Estimated by a model fitted to DFT

Within surrogate r2SCAN+rVV10, the NiO (100) (Fm-3m)/Ba<sub>2</sub>ZnN<sub>2</sub> (001) (I4/mmm) interface is found to have a separation work of 1 J m⁻².

Within surrogate r2SCAN+rVV10, La(001) on BaF2(111) (fluorite structure) (remark: this method failed a lab check: a work of adhesion's change between two substrates) is found to have an ideal work of separation (W<sub>sep</sub>) of 0.76 J m⁻².

Within surrogate r2SCAN+rVV10, the RhSi (100) (P2<sub>1</sub>3)/Ag (100) (Fm-3m) interface is found to have a separation work of 2.14 J m⁻².

Within surrogate r2SCAN+rVV10, R-3m RbHoS2(11-20) on Pnma YCuS2(001) is found to have a separation work of 0.54 J m⁻².

the PdHg (111) (P4/mmm)/CdF<sub>2</sub> (111) (Fm-3m) interface was studied in surrogate r2SCAN+rVV10 (remark: this method failed a lab check: work of separation), where its separation work equals 0.6 J m⁻².

the ScB<sub>2</sub> (10-11) (P6/mmm)/NaH (100) (Fm-3m) interface was studied in surrogate r2SCAN+rVV10 (remark: this method failed a lab check: work of separation), where its separation work equals 0.81 J m⁻².

Within surrogate r2SCAN+rVV10, Pm-3m TbMg(110) on Fm-3m TaN(100) is found to have a separation work of 2.29 J m⁻².

Within surrogate r2SCAN+rVV10, the VFeSb (110) (F-43m)/RuIn<sub>3</sub> (101) (P4<sub>2</sub>/mnm) interface is found to have a separation work of 2.52 J m⁻².

the Rh (100) (Fm-3m)/Mn<sub>2</sub>Au (103) (I4/mmm) interface was studied in surrogate r2SCAN+rVV10, where its separation work equals 4.33 J m⁻².

Within surrogate r2SCAN+rVV10, the Au (111) (Fm-3m)/Ni<sub>3</sub>C (01-12) (R-3c) interface is found to have a separation work of 3.35 J m⁻².

Within surrogate r2SCAN+rVV10, the Ag (100) (Fm-3m)/Hf<sub>3</sub>Al<sub>3</sub>C<sub>5</sub> (0001) (P6<sub>3</sub>/mmc) interface is found to have a separation work of 2.66 J m⁻².

the BiTi<sub>8</sub>O<sub>7</sub> (010) (Cmmm)/Ti<sub>2</sub>InN (0001) (P6<sub>3</sub>/mmc) interface was studied in surrogate r2SCAN+rVV10, where its separation work equals 3.37 J m⁻².

Within surrogate r2SCAN+rVV10, the Nb<sub>3</sub>Pt (110) (Pm-3n)/InSe (0001) (P-6m2) interface (remark: this method failed a lab check: work of separation) is found to have a separation work of 2.26 J m⁻².

the FePt (100) (P4/mmm)/NiS (11-20) (R3m) interface was studied in surrogate r2SCAN+rVV10, where its separation work equals 2.78 J m⁻².

Pm-3m LaZn(110) on Pm-3m AuZn(110) was studied in surrogate r2SCAN+rVV10, where its separation work equals 2.41 J m⁻².

Within surrogate r2SCAN+rVV10, the KBr (100) (Fm-3m)/Cu<sub>2</sub>GeSe<sub>3</sub> (010) (Cc) interface is found to have a separation work of 0.22 J m⁻².

the RuO<sub>2</sub> (110) (P4<sub>2</sub>/mnm)/SrS (100) (Fm-3m) interface was studied in surrogate r2SCAN+rVV10 (remark: this method failed a lab check: work of separation), where its separation work equals 0.93 J m⁻².

Cmmm Ta5B6(010) on Fm-3m ThN(100) was studied in surrogate r2SCAN+rVV10, where its separation work equals 3.1 J m⁻².

Au(111) on MgTiO3(0001) (ilmenite structure) was studied in surrogate r2SCAN+rVV10 (remark: this method failed a lab check: a work of adhesion's change between two substrates), where its ideal work of separation (W<sub>sep</sub>) equals 0.76 J m⁻².

the CoPt (001) (P4/mmm)/LaBr<sub>3</sub> (10-10) (P6<sub>3</sub>/m) interface was studied in surrogate r2SCAN+rVV10 (remark: this method failed a lab check: work of separation), where its separation work equals 0.77 J m⁻².

Pm-3m ScPd3(110) on R-3c LaAlO3(10-14) was studied in surrogate r2SCAN+rVV10 (remark: this method failed a lab check: work of separation), where its separation work equals 1.92 J m⁻².

Within surrogate r2SCAN+rVV10, the Ir<sub>4</sub>Si<sub>5</sub> (10-1) (P2<sub>1</sub>/m)/Li<sub>3</sub>P (0001) (P6<sub>3</sub>/mmc) interface (remark: this method failed a lab check: work of separation) is found to have a separation work of 1.45 J m⁻².

the PaAs (100) (Fm-3m)/AlGaAs<sub>2</sub> (001) (P-4m2) [zincblende (100)] interface was studied in surrogate r2SCAN+rVV10 (remark: this method failed a lab check: work of separation), where its separation work equals 1.63 J m⁻².

P6/mmm HfB2(10-11) on P63/mmc WSe2(0001) was studied in surrogate r2SCAN+rVV10 (remark: this method failed a lab check: work of separation), where its separation work equals 0.76 J m⁻².

Within surrogate r2SCAN+rVV10, the Ti<sub>2</sub>O (01-11) (P-3m1)/RbF (100) (Fm-3m) interface (remark: this method failed a lab check: work of separation) is found to have a separation work of 0.52 J m⁻².

Fm-3m PbS(110) on P21/m HfS3(001) was studied in surrogate r2SCAN+rVV10, where its separation work equals 0.34 J m⁻².

Pna21 BiInO3(110) on Fm-3m LiF(100) was studied in surrogate r2SCAN+rVV10, where its separation work equals 0.33 J m⁻².

Within surrogate r2SCAN+rVV10, the Re (10-11) (P6<sub>3</sub>/mmc)/NaLuS<sub>2</sub> (10-14) (R-3m) interface (remark: this method failed a lab check: work of separation) is found to have a separation work of 1.43 J m⁻².

the TiIr<sub>3</sub> (100) (Pm-3m)/YNi<sub>2</sub> (100) (Fd-3m) interface was studied in surrogate r2SCAN+rVV10, where its separation work equals 4.3 J m⁻².

Within surrogate r2SCAN+rVV10, I4/mcm Ni2B(101) on P-3m1 NiTe2(0001) is found to have a separation work of 1.97 J m⁻².

the ZrB<sub>2</sub> (10-11) (P6/mmm)/TiRe (100) (Pm-3m) interface was studied in surrogate r2SCAN+rVV10, where its separation work equals 5.66 J m⁻².

Fd-3m Bi2Ir2O7(111) on Fd-3m LuRh2(100) was studied in surrogate r2SCAN+rVV10, where its separation work equals 3.26 J m⁻².